| formula | space group | functional | remark | result |
|---|---|---|---|---|
| hexagonal HfN2Sc | P6_3/mmc | ML-r2SCAN, quasi-harmonic to first order | - | mean linear thermal expansion coefficient at 300 K from r2SCAN 7 ×10⁻⁶ K⁻¹ |
| β-Al0.75In0.25GaO3/β-Al1.5In0.5O3 on β-Al1.25In0.5Ga0.25O3(010) | - | an ML model of a dielectric-dependent hybrid with spin–orbit coupling | this method failed a lab check | VBO (β-Al0.75In0.25GaO3 relative to β-Al1.5In0.5O3) 0.3 eV |
| Ca3MgZn4Hg8O16 | R-3m | ML-r2SCAN | - | Tr(κL)/3 of the isotopically pure material at 300 K (BTE, r2SCAN functional) 5 W/m-K |
| amorphous HfxZr1−xO2 (x = 0.9) on 1L-WS2 | - | ML-r2SCAN with hybrid band edges | a learned potential made the glass; this method failed a lab check | conduction-band offset ΔEc (barrier for electrons) 1.9 eV |